Surrogate-model predictions

1. Fe(110) deposited on CoO-terminated PtCoO$_2$(01$\bar{1}$1): ML-predicted r2SCAN+rVV10 (remark: this method has passed no lab check, and failed one on pairs that react) work of separation W$_{sep}$ 3.23 J m⁻²
2. Al(111) deposited on Ta-terminated tungsten carbide-structured TaN(10$\bar{1}$1): ML-predicted r2SCAN+rVV10 (remark: this method has passed no lab check, and failed one on pairs that react) work of separation W$_{sep}$ 3.41 J m⁻²
3. Y$_4$C$_5$(110)/Ba$_2$OTe(001) junction: ML-predicted r2SCAN+rVV10 (remark: this method failed a lab check: work of separation) work of separation W$_{sep}$ 0.63 J m⁻²
4. WN(0001)/hexagonal Si$_3$N$_4$(0001) junction: ML-predicted r2SCAN+rVV10 (remark: this method failed a lab check: work of separation) work of separation W$_{sep}$ 4.06 J m⁻²
5. NiO(100)/ZnSe(100) junction: ML-predicted r2SCAN+rVV10 work of separation W$_{sep}$ 0.94 J m⁻²
6. Pmmn CuTe(001) on P63cm YInO3(10-10): ML-predicted r2SCAN+rVV10 (remark: this method failed a lab check: work of separation) work of separation W$_{sep}$ 0.37 J m⁻²
7. Pm-3m TiRu(111) on Fd-3m LuRh2(111): ML-predicted r2SCAN+rVV10 work of separation W$_{sep}$ 4.29 J m⁻²
8. Ta(110) deposited on SrMoO$_3$(110): ML-predicted r2SCAN+rVV10 (remark: this method has passed no lab check, and failed one on pairs that react) work of separation W$_{sep}$ 3.02 J m⁻²
9. YAg(100)/NbPd$_3$(101) junction: ML-predicted r2SCAN+rVV10 work of separation W$_{sep}$ 3.74 J m⁻²
10. I4/mmm WSi2(110) on C2/m Gd3BiO3(100): ML-predicted r2SCAN+rVV10 (remark: this method failed a lab check: work of separation) work of separation W$_{sep}$ 2 J m⁻²
11. Fm-3m Cu(111) on P21/c PrCuS2(001): ML-predicted r2SCAN+rVV10 (remark: this method failed a lab check: work of separation) work of separation W$_{sep}$ 1.25 J m⁻²
12. SrTl(110)/CuGaSe$_2$(103) junction: ML-predicted r2SCAN+rVV10 (remark: this method failed a lab check: work of separation) work of separation W$_{sep}$ 1.36 J m⁻²
13. TiB(001)/Ba$_3$P$_4$(010) junction: ML-predicted r2SCAN+rVV10 (remark: this method failed a lab check: work of separation) work of separation W$_{sep}$ 2.03 J m⁻²
14. P42/mnm GeO2(100) on Immm K2PtS2(001): ML-predicted r2SCAN+rVV10 work of separation W$_{sep}$ 0.49 J m⁻²
15. MnGa(001)/PtSi(101) junction: ML-predicted r2SCAN+rVV10 work of separation W$_{sep}$ 3.52 J m⁻²
16. In(001)/MgSc$_2$S$_4$(100) junction: ML-predicted r2SCAN+rVV10 (remark: this method failed a lab check: work of separation) work of separation W$_{sep}$ 0.65 J m⁻²
17. NbIr$_3$(110)/tetragonal BaTiO$_3$(100) junction: ML-predicted r2SCAN+rVV10 (remark: this method failed a lab check: work of separation) work of separation W$_{sep}$ 2.32 J m⁻²
18. Fm-3m Cu(100) on R-3m NaHoS2(10-14): ML-predicted r2SCAN+rVV10 (remark: this method failed a lab check: work of separation) work of separation W$_{sep}$ 1.18 J m⁻²
19. Ti(10$\bar{1}$0)/Cu$_2$ZnSiS$_4$(110) junction: ML-predicted r2SCAN+rVV10 (remark: this method failed a lab check: work of separation) work of separation W$_{sep}$ 2.45 J m⁻²
20. Ti$_8$Se$_3$(001)/PrH$_2$(110) junction: ML-predicted r2SCAN+rVV10 work of separation W$_{sep}$ 1.73 J m⁻²
21. Ca(001) deposited on YB$_6$(111): ML-predicted r2SCAN+rVV10 (remark: this method has passed no lab check, and failed one on pairs that react) work of separation W$_{sep}$ 1.48 J m⁻²
22. Al$_3$Sc(111) deposited on KCl(001): ML-predicted r2SCAN+rVV10 (remark: this method failed a lab check: a work of adhesion's change between two substrates) work of separation W$_{sep}$ 0.31 J m⁻²
23. P-6m2 TaN(11-20) on P-3m1 Ta2C(01-11): ML-predicted r2SCAN+rVV10 work of separation W$_{sep}$ 3.66 J m⁻²
24. Sc$_2$C(01$\bar{1}$1)/HoMg(110) junction: ML-predicted r2SCAN+rVV10 work of separation W$_{sep}$ 2.05 J m⁻²